Machine-learning estimates, not calculations

compound	space group	system	theory	remark	transition level below conduction band (0/-1) [eV]
ordered Hf0.5Zr0.5O2	Pc, monoclinic	B-Ba pair (B_Zr–Ba_Zr), atomically ordered alloy	surrogate HSE06 hybrid DFT	shallow levels aren't counted	4.5